Machine-learning estimates, not calculations

Calculations on migration of the N_P–V_P pair in gallium phosphide (q = -1) with ML-predicted DFT-r2SCAN yield a migration barrier of 2.63 eV.
Calculations on migration of the Ti_B–V_B pair in zinc-blende boron arsenide (q = -1) with estimated DFT-HSE06 yield a migration barrier of 3.56 eV.
With ML-DFT-HSE06, we obtain for Sb_i diffusion in aluminum arsenide (q = +1) a migration barrier of 1 eV.
With ML-estimated DFT-r2SCAN, we obtain for S_i diffusion in monoclinic hafnium oxide (q = 0) a migration barrier of 1.73 eV.
Calculations on Co migration by the interstitial mechanism in BN (space group F-43m) (zinc-blende, charge +1) with ML-predicted DFT-r2SCAN yield a migration barrier of 1.71 eV.
Calculations on migration of the Sn_Si–V_Si pair in fluorite-type nickel disilicide with surrogate DFT-r2SCAN yield a migration barrier of 1.75 eV.
With ML-predicted DFT-r2SCAN, we obtain for Ru_i diffusion in zinc selenide (q = +4) a migration barrier of 1.38 eV.
Calculations on Mg_i diffusion in germanium (q = 0) with ML-predicted DFT-HSE06 yield a migration barrier of 1.14 eV.
With surrogate DFT-HSE06, we obtain for Hf_i diffusion in 4H-silicon carbide (q = +2) a migration barrier of 2.41 eV.
With ML-DFT-r2SCAN, we obtain for migration of the F_Te–V_Te pair in zinc telluride (q = +2) a migration barrier of 1.81 eV.
Calculations on Re_i diffusion in tetragonal zirconia (q = +3) with estimated DFT-r2SCAN yield a migration barrier of 2.25 eV.
Calculations on Ga_i diffusion in zinc oxide (q = +1) with ML-estimated DFT-r2SCAN yield a migration barrier of 0.85 eV.
With estimated DFT-r2SCAN, we obtain for C_i diffusion in zircon-type hafnium silicate (q = 0) a migration barrier of 1.86 eV.
Calculations on Ge_i diffusion in gallium nitride (q = 0) with surrogate DFT-r2SCAN yield a migration barrier of 1.08 eV.
With ML-predicted DFT-r2SCAN, we obtain for Ta_i diffusion in orthorhombic yttrium fluoride (q = +3) a migration barrier of 1.96 eV.
With ML-DFT-r2SCAN, we obtain for vanadium migration by the interstitial mechanism in YOF (space group R-3m) (rhombohedral, charge +2) a migration barrier of 2.12 eV.
With surrogate DFT-HSE06, we obtain for C migration by the interstitial mechanism in ZrSiO4 (space group I41/amd) (zircon-type, charge +2) a migration barrier of 1.79 eV.
Calculations on Ta_i diffusion in cadmium telluride (q = +5) with ML-DFT-r2SCAN yield a migration barrier of 1.62 eV.
Calculations on H_i diffusion in β-gallium oxide (q = -1) with ML-predicted DFT-r2SCAN yield a migration barrier of 0.96 eV.
Calculations on Sn_i diffusion in θ-alumina (q = +2) with ML-estimated DFT-r2SCAN yield a migration barrier of 1.12 eV.
With estimated DFT-r2SCAN, we obtain for C_i diffusion in rutile tin dioxide (q = 0) a migration barrier of 1.68 eV.
With ML-DFT-r2SCAN, we obtain for N migration by the interstitial mechanism in MgO (space group Fm-3m) (rock-salt, charge -3) a migration barrier of 2.2 eV.
With ML-predicted DFT-r2SCAN, we obtain for migration of the C_Ni–V_Ni pair in nickel a migration barrier of 1.24 eV.
With ML-DFT-r2SCAN, we obtain for As migration by the interstitial mechanism in GeO2 (space group P42/mnm) (rutile, charge +5) a migration barrier of 1.3 eV.
With ML-predicted DFT-HSE06, we obtain for migration of the Sn_Ga–V_Ga pair in gallium antimonide (q = +2) a migration barrier of 1.95 eV.
With ML-DFT-HSE06, we obtain for Mn_i diffusion in ordered zinc-blende SiGe (q = +2) a migration barrier of 0.75 eV.
With ML-estimated DFT-r2SCAN, we obtain for Sn_i diffusion in rhombohedral lanthanum aluminate (q = 0) a migration barrier of 1 eV.
Calculations on As_i diffusion in bulk 2H-tungsten diselenide (q = +3) with surrogate DFT-r2SCAN yield a migration barrier of 1.47 eV.
Calculations on interstitial vanadium diffusion in silicon (q = +1) with estimated DFT-HSE06 yield a migration barrier of 1.4 eV.
With surrogate DFT-HSE06, we obtain for C_i diffusion in garnet YAG (q = +2) a migration barrier of 1.32 eV.
With estimated DFT-HSE06, we obtain for migration of the As_F–V_F pair in fluorite-type calcium fluoride (q = -1) a migration barrier of 2.15 eV.
With surrogate DFT-HSE06, we obtain for migration of the P_Be–V_Be pair in wurtzite beryllium oxide (q = +1) a migration barrier of 3.05 eV.